Machine-learning estimates, not calculations

NbAs (103) with a NbB (111) overlayer was studied in estimated r2SCAN+rVV10, where its ideal work of separation (W_sep) equals 3.13 J/m2. Mg (0001) on top of ZnTiO3 (10−14) was studied in estimated r2SCAN+rVV10 (remark: this method failed a lab check: a work of adhesion's change between two substrates), where its separation work equals 1.2 J/m2. Within estimated r2SCAN+rVV10, CaF2 (110) with an Ir2Si (001) overlayer (remark: this method failed a lab check: work of separation) is found to have an ideal work of separation (W_sep) of 0.91 J/m2. Within estimated r2SCAN+rVV10, Pt (111) with a Tm (0001) overlayer is found to have an ideal work of separation (W_sep) of 5.47 J/m2. LaRh2 (110) with a MoP (0001) overlayer was studied in estimated r2SCAN+rVV10, where its ideal work of separation (W_sep) equals 4.02 J/m2. Within estimated r2SCAN+rVV10, Bi (0001) with a Co2MnGa (100) overlayer is found to have an ideal work of separation (W_sep) of 1.59 J/m2. R-3 CaMgC2O6(21-34) on Pnma GeSe(100) was studied in estimated r2SCAN+rVV10, where its ideal work of separation (W_sep) equals 0.3 J/m2. I-42d CuGaSe2(110) on Fm-3m PbSe(110) was studied in estimated r2SCAN+rVV10, where its ideal work of separation (W_sep) equals 0.43 J/m2. Within estimated r2SCAN+rVV10, Pd2Si (0001) with a Cu2SnTe3 (101) overlayer is found to have an ideal work of separation (W_sep) of 1.54 J/m2. Within estimated r2SCAN+rVV10, CoSn2 (101) with a Ru (10-10) overlayer is found to have an ideal work of separation (W_sep) of 3.34 J/m2. PdTe (10-10) with a Ni3S2 (10-11) overlayer was studied in estimated r2SCAN+rVV10, where its ideal work of separation (W_sep) equals 0.78 J/m2. Within estimated r2SCAN+rVV10, InVO4 (010) with a TaB (001) overlayer (remark: this method failed a lab check: work of separation) is found to have an ideal work of separation (W_sep) of 2.66 J/m2. Within estimated r2SCAN+rVV10, SnO2 (100) with a GdSb (100) overlayer (remark: this method failed a lab check: work of separation) is found to have an ideal work of separation (W_sep) of 1.55 J/m2. Within estimated r2SCAN+rVV10, MgPd (110) with a TaNi3 (010) overlayer is found to have an ideal work of separation (W_sep) of 3.46 J/m2. Bi2S3 (100) with a RuB2 (110) overlayer was studied in estimated r2SCAN+rVV10 (remark: this method failed a lab check: work of separation), where its ideal work of separation (W_sep) equals 1.09 J/m2. Within estimated r2SCAN+rVV10, P21/m HfSe3(101) on P-3m1 Rb2PtC2(10-10) is found to have an ideal work of separation (W_sep) of 0.37 J/m2. Within estimated r2SCAN+rVV10, ZrNi3 (10-11) with a FePt (001) overlayer is found to have an ideal work of separation (W_sep) of 5.02 J/m2. Within estimated r2SCAN+rVV10, Fm-3m Pt(111) on Cmc21 MoP2(111) is found to have an ideal work of separation (W_sep) of 3.68 J/m2. WB2 (0001) with a Cr (100) overlayer was studied in estimated r2SCAN+rVV10, where its ideal work of separation (W_sep) equals 4.48 J/m2. ZnGeAs2 (110) with a CuGaSe2 (110) overlayer was studied in estimated r2SCAN+rVV10, where its ideal work of separation (W_sep) equals 1.36 J/m2. Within estimated r2SCAN+rVV10, NaBr (100) with a ThNiSn (100) overlayer is found to have an ideal work of separation (W_sep) of 0.43 J/m2. Within estimated r2SCAN+rVV10, hexagonal NbN (10-10) with a LaCd (100) overlayer is found to have an ideal work of separation (W_sep) of 2.9 J/m2. Within estimated r2SCAN+rVV10, Ba (110) on top of MoSi2 (101) (remark: this method has passed no lab check, and failed one on pairs that react) is found to have a separation work of 2.05 J/m2. Within estimated r2SCAN+rVV10, AlSb (111)B with a SrCl2 (111) overlayer is found to have an ideal work of separation (W_sep) of 0.28 J/m2.